Compound, Space group, Functional, Remark, Result
AlCo₂Ho₂, "Immm, orthorhombic", ML-r2SCAN meta-GGA, 4f levels left out, predicted bandgap 0.0 eV
B₇Bi₃O₁₂, "P1̄, triclinic", ML-DD-r²SCANH, -, predicted bandgap 1.5 eV
double-layer CdTaS₄, -, ML-r²SCAN+rVV10, this method failed a lab check, work of adhesion (Wad) 0.34 J m⁻²
Be solute in Ni at 800 K, -, ML-r2SCAN meta-GGA, -, GB segregation free energy -0.4 eV
amorphous Sc76Y24 oxide, -, ML-r2SCAN meta-GGA, a learned potential made the glass, predicted bandgap with tail states 4.0 eV
Cu₂MoS₄, "I4̄2m, tetragonal", ML-r2SCAN meta-GGA, -, me* 1.5 m_e
CaHg₂S₄Zn, "I4̄, tetragonal", ML-r²SCAN+rVV10, -, compression modulus 59 GPa
TiPt₈ on a Cd₂SeTe(001) substrate, -, ML-r²SCAN with HSE06 band edges, this method failed a lab check, Ec − EF at the interface 0.2 eV